{"compound": "Sc8PTe3S4", "space_group": "R-3m", "method": "ML-r2SCAN meta-GGA", "interband ε2 (2 eV)": 7.6}
{"compound": "intermetallic CaZr2Ag3", "space_group": "P4/mmm", "method": "ML-r2SCAN meta-GGA", "interband ε2 (2 eV)": 10.8}
{"compound": "intermetallic CaAgZn2Ga2", "space_group": "P-3m1", "method": "ML-r2SCAN meta-GGA", "interband ε2 (2 eV)": 19.5}
{"compound": "intermetallic Mg3Pd4Ga7", "space_group": "C2/m", "method": "ML-r2SCAN meta-GGA", "interband ε2 (2 eV)": 21.8}